Machine-learning estimates, not calculations

Crystal, System, Functional, Migration enthalpy [eV]
SiC, "Zn on the C site paired with a C vacancy, q = +2, 4H", ML-predicted HSE06, 4.35